formula & theory & remark & result \\
\hline
InAs0.3125P0.6875/AlAs0.375Sb0.625, (001) orientation, at the in-plane lattice constant of InP & ML-HSE06 with spin–orbit coupling & this method failed a lab check & E_c(AlAs0.375Sb0.625) - E_c(InAs0.3125P0.6875) 0.77 eV \\
MgS/Al0.125Ga0.875Sb, (001) orientation, at the in-plane lattice constant of In0.5Ga0.5As & ML-HSE06 with spin–orbit coupling & this method failed a lab check & E_c(Al0.125Ga0.875Sb) - E_c(MgS) -0.22 eV \\
AlAs0.875Sb0.125/In0.0625Al0.875Ga0.0625P on GaAs(001) & ML-HSE06 with spin–orbit coupling & this method failed a lab check & E_c(In0.0625Al0.875Ga0.0625P) - E_c(AlAs0.875Sb0.125) -0.31 eV \\
Hg0.3125Mg0.6875Se0.125Te0.875/MgTe, (001) orientation, at the in-plane lattice constant of CdTe & ML-HSE06 with spin–orbit coupling & this method failed a lab check & E_c(MgTe) - E_c(Hg0.3125Mg0.6875Se0.125Te0.875) 1.05 eV \\
In0.875Ga0.125As/In0.5625Al0.25Ga0.1875As, (001) orientation, at the in-plane lattice constant of In0.375Ga0.625As & ML-HSE06 with spin–orbit coupling & this method failed a lab check & E_c(In0.5625Al0.25Ga0.1875As) - E_c(In0.875Ga0.125As) 0.39 eV \\
AlP0.25Sb0.75/In0.75Al0.25As, (001) orientation, at the in-plane lattice constant of In0.6875Ga0.3125P & ML-HSE06 with spin–orbit coupling & this method failed a lab check & E_c(In0.75Al0.25As) - E_c(AlP0.25Sb0.75) -0.41 eV \\
Al0.375Ga0.625P/In0.4375Ga0.5625P, (001) orientation, at the in-plane lattice constant of GaAs0.6P0.4 & ML-HSE06 with spin–orbit coupling & this method failed a lab check & E_c(In0.4375Ga0.5625P) - E_c(Al0.375Ga0.625P) 0.27 eV \\
In0.125Al0.875As/In0.4375Ga0.5625Sb, (001) orientation, at the in-plane lattice constant of InP & ML-HSE06 with spin–orbit coupling & this method failed a lab check & E_c(In0.4375Ga0.5625Sb) - E_c(In0.125Al0.875As) -0.05 eV \\